Estimates, from a fitted model

Each compound, then its ML-estimated band gap [eV]
Ca2Zn0.4Ni0.6TeO6: 3.84
Ba3N2: 0.82
Er(CuS)3: 1.65
Pr2Hf1.96Si0.04O7: 5.04
Li0.91Zn0.09Ge1.9Ga0.1N3: 3.71
Cu2 Mg1 S4 Sr1: 1.73
Cs2SnI5.8Cl0.2: 1.30
Bi9 F12 Na4 O12 Sb1: 3.66
Al1 P2 Se6 Tl1: 2.20
Be2 Ca1 Sb2: 0.69
Zn2.56Cd0.44P2: 1.18
Cl4 Fe1 Li1: 2.49
Ge0.95Si0.05Te: 0.68
CsPbC0.9Si0.1O3F: 4.15
AgAl0.98In0.02GeTe4: 0.95
tetragonal Br1 Mo1 Na3 O4 [P4/nmm]: 4.46
Ba2MnO4: 1.39
B2 K2 La1 Li1 O6: 5.77
Tl2Cd3Se4: 1.70
Cd2 Hg1 Mg1 S4: 2.40
Cu3 Sb4 Zr3: 0.38
LaZr3ClO7: 4.82
As0.93B0.85In0.15Sb0.07: 1.45
K0.94Tl0.06ReO4: 3.99
B2 Cu1 P1 Se2: 1.97
Cu1 I1 La1 O1: 3.05
Rb2Ta0.8Nb0.2AgS4: 2.61
Ag6 Fe1 Ga2 S7: 1.70
FeV3Se2.25S6.75: 0.58
Ge2Sb2Te1.6S0.4Se3: 0.83
orthorhombic Ca1 Dy2 S4 [Pnma]: 2.86
Sb0.14Bi0.86SI: 1.60